Machine-learning estimates for materials that may not exist (not simulated directly):

Formula; Symmetry; Functional; Estimated band gap [eV]
Sc6Os7Al16; Fm-3m; ML-DFT (r2SCAN); 0.00
C11H10N2; P321; ML-r2SCAN+rVV10; 3.08